ML-DFT (r2SCAN) predicts that Sc3BiSbS6 (I41/amd, No. 141) has a plasma energy of 3.4 eV.

ML-r2SCAN and r2SCAN+rVV10 gives SnS2O6F2 (P21/c, No. 14) an ε_inf of 2.7.

ML-r2SCAN+rVV10 predicts that amorphous As80Zn15Al5 oxide (remark: a learned potential made the glass) has a gravimetric density of 4.2 g/cm3.

ML-r2SCAN+rVV10 predicts that Cd(0001) on top of N-terminated TaN(0001) (tungsten carbide type) (remark: this method failed a lab check) has an ideal work of separation of 1.7 J m⁻².

ML-r2SCAN+rVV10 gives a (0001)-oriented ordered Zn0.75Mg0.25O surface (P3, No. 143) a surface energy γ of 1.4 J m⁻².

ML-DFT (r2SCAN) predicts that K solute in Pt at 500 K has a Gibbs free energy of grain boundary segregation of -1.3 eV.

ML-DFT (r2SCAN) predicts that Si3AsP3 (Pnma, No. 62) (temperature: 300) has a direction-averaged phonon thermal conductivity of the isotopically pure crystal at 300 K from the Boltzmann transport equation with r2SCAN of 28 W/(m K).

ML-DFT (r2SCAN) gives the Ta–Ti exchange defect in TaTi3BS3 (P6mm, No. 183) (charge: 0) a site-exchange energy for two neighboring atoms of 0.3 eV.

ML-r2SCAN+rVV10 with HSE06 band edges gives an O_i center in Ca4As2O (I4/mmm, No. 139) (under the most favorable growth conditions for the defect) (remark: further charges may be stable) a formation energy with the Fermi level at midgap of 1.6 eV.

an ML model of a dielectric-dependent hybrid + SOC gives the KTaO3/AgNbO3 heterojunction, pseudomorphic on Ba0.5Sr0.5HfO3(001) (remark: this method failed a lab check) a hole barrier from KTaO3 into AgNbO3 of -0.6 eV.

ML-r2SCAN+rVV10 with HSE06 band edges gives a Ca_i center in calcium magnesium tin arsenide CaMgSnAs2 (Cmc21, No. 36) (under the most favorable growth conditions for the defect) (remark: further charges may be stable) a formation energy with the Fermi level at midgap of 2.3 eV.

ML-DFT (r2SCAN) gives Au4AlSn2Te (P2/m) a plasma energy of 6.9 eV.

ML-DFT (r2SCAN) predicts that PbZn(BO3)2 (Pca21, No. 29) has a mean linear CTE at 300 K of 7 10⁻⁶/K.

ML-DFT (r2SCAN) predicts that NaFeSeS (P3c1, No. 158) has an ion-clamped dielectric constant (r²SCAN) of 7.2.

ML-r2SCAN+rVV10 gives intermetallic RhHgIn2 (P42/mnm, No. 136) a bulk modulus of 95 GPa.

ML-r2SCAN+rVV10 with HSE06 band edges predicts that the GaS(0001)/RbTbSe2(10-14) interface (remark: 4f levels left out) has a hole barrier from GaS into RbTbSe2 of -1.1 eV.

ML-DFT (r2SCAN) predicts that Sc6La5Rh (Cmmm) has a predicted band gap of 0.0 eV.

ML-hybrid DFT (HSE06) predicts that As2MoO8 (Cmcm, No. 63) has a predicted band gap of 2.5 eV.

ML-DFT (r2SCAN) gives Ba7MgTi21Ni14Hg (P-62m, No. 189) an elastic shear modulus of 21 GPa.

ML-DFT (r2SCAN) predicts that CaLaFePtO6 (P21, No. 4) has an enthalpy of formation of -2.3 eV per atom.

ML-DFT (r2SCAN) predicts that intermetallic Pt4CuAl (Cm, No. 8) has a predicted band gap of 0.0 eV.

ML-hybrid DFT (HSE06) gives BiCd2SbO6 (R3) an ε_inf of 4.8.

ML-hybrid DFT (HSE06) predicts that an Al_Mg center in ordered Mg0.8Cd0.2S (I-4m2, No. 119) (remark: further charges may be stable) has a (+/0) level relative to the valence band maximum of 3.7 eV.

ML-r2SCAN+rVV10 with HSE06 band edges predicts that NiSi2(111)/BaCu4S3(021) (remark: this method failed a lab check) has an n-SBH of 0.2 eV.

ML-r2SCAN+rVV10 with HSE06 band edges gives Ca(111)/NiBr2(0001) (remark: this method failed a lab check) an n-SBH of 1.1 eV.

ML-hybrid DFT (HSE06) predicts that a Vac_F center in InSnPCl2F8 (Immm, No. 71) (remark: further charges may be stable) has a (0/-) level relative to the valence band maximum of 2.5 eV.

ML-DFT (r2SCAN) predicts that Cu and Ti on each other's sites in TiCu2 (I4/mmm) (charge: 0) has a site-exchange energy for two neighboring atoms of 1.7 eV.

ML-DFT (r2SCAN) predicts that a (100)-oriented Tm2SO6 surface (P42/mnm, No. 136) (remark: 4f levels left out) has a valence band maximum below the vacuum level of 7.2 eV.

ML-hybrid DFT (HSE06) predicts that the manganese tantalum nitride Mn3TaN4 (Cmc21, No. 36) has a predicted band gap of 1.3 eV.

ML-hybrid DFT (HSE06) gives LiMnSnF6 (P321) a predicted band gap of 4.3 eV.

ML-HSEsol gives Sn4Zn7SiTe12 (P1, No. 1) a predicted band gap of 1.0 eV.

ML-r2SCAN+rVV10 gives monolayer BiOBr contacted by Bi(0001) a work of adhesion W_adh for rigid separation of 0.3 J m⁻².